Machine-learning estimates, not calculations

| Crystal | Functional | Remark | Work of separation [J/m²] |
|---|---|---|---|
| ScB2 (10-11) grown on Fe4N (110) | ML-r2SCAN+rVV10 | - | 3.9 |
| CuInTe2 (103) grown on AgGaTe2 (103) | ML-r2SCAN+rVV10 | - | 1.2 |
| Pm (0001) grown on Zr5Si3 (10-11) | ML-r2SCAN+rVV10 | - | 2.3 |
| LaCd (100) grown on Ca (100) | ML-r2SCAN+rVV10 | - | 1.7 |
| Pm-3m HoMg(100) on F-43m ZnS(110) | ML-r2SCAN+rVV10 | this method failed a lab check: work of separation | 2.1 |
| Ir (001) coating on Li3PO4 (110) | ML-r2SCAN+rVV10 | this method failed a lab check: a work of adhesion's change between two substrates | 0.7 |
| BaAgSb (0001) grown on rhombohedral MoS2 (0001) | ML-r2SCAN+rVV10 | - | 0.6 |
| LiAlSi (110) grown on cubic HfO2 (110) | ML-r2SCAN+rVV10 | - | 1.4 |
| Ag2ZnSiS4 (010) grown on Cu2MgSiS4 (010) | ML-r2SCAN+rVV10 | - | 0.8 |
| TaP (001) grown on V3Sn (100) | ML-r2SCAN+rVV10 | - | 4.8 |
| R-3m PtCoO2(0001) on P63/mmc Zn(10-10) | ML-r2SCAN+rVV10 | - | 4.6 |
| Sr3As4 (110) grown on PtAs2 (100) | ML-r2SCAN+rVV10 | - | 1.3 |
| Lu (10-11) grown on LaOF (101) | ML-r2SCAN+rVV10 | this method failed a lab check: work of separation | 1.4 |
| LaCuO3 (11-20) grown on Cs2Se3 (010) | ML-r2SCAN+rVV10 | this method failed a lab check: work of separation | 0.5 |
| Ni3S2 (10-11) grown on Sb2Se3 (100) | ML-r2SCAN+rVV10 | this method failed a lab check: work of separation | 0.6 |
| Fm-3m Al(100) on Pm-3n Nb3Ge(100) | ML-r2SCAN+rVV10 | - | 3.9 |
| Lu (0001) grown on MgO (100) | ML-r2SCAN+rVV10 | this method failed a lab check: work of separation | 1.1 |
| YB6 (111) grown on Ni3Ge (111) | ML-r2SCAN+rVV10 | - | 2.7 |
| TaNi3 (010) grown on V3B4 (112) | ML-r2SCAN+rVV10 | - | 4.8 |
| InPO4 (001) grown on trigonal SiO2 (01-11) | ML-r2SCAN+rVV10 | - | 1.4 |
| SrSn (010) grown on LaZn (100) | ML-r2SCAN+rVV10 | - | 1.1 |
| ZrH2 (112) grown on Sc2C (01-11) | ML-r2SCAN+rVV10 | - | 2.4 |
| Fm-3m ScB12(100) on P63mc GaN(10-10) | ML-r2SCAN+rVV10 | this method failed a lab check: work of separation | 2.9 |
| NbIr3 (110) grown on AlInN2 (110) [wurtzite (10-10)] | ML-r2SCAN+rVV10 | this method failed a lab check: work of separation | 3.4 |
| P213 RhSi(100) on P6222 CrSi2(10-10) | ML-r2SCAN+rVV10 | this method failed a lab check: work of separation | 3.1 |
| PrHg (111) grown on Ag4SiO4 (110) | ML-r2SCAN+rVV10 | this method failed a lab check: work of separation | 2.8 |
| LaCuO2 (01-12) grown on hexagonal ZnS (10-10) | ML-r2SCAN+rVV10 | - | 0.8 |
| I-4 Zr3Te(100) on Pm-3m VRh3(100) | ML-r2SCAN+rVV10 | - | 3.7 |
| YP (100) grown on NaCl (100) | ML-r2SCAN+rVV10 | this method failed a lab check: work of separation | 0.8 |
| I41md TaP(101) on P41212 Ti5Si4(100) | ML-r2SCAN+rVV10 | - | 3.8 |
| HfMo2 (110) grown on Cu2SnS3 (010) | ML-r2SCAN+rVV10 | this method failed a lab check: work of separation | 3.6 |
| Fm-3m Na2S(110) on Pa-3 SrN2O6(110) | ML-r2SCAN+rVV10 | - | 0.5 |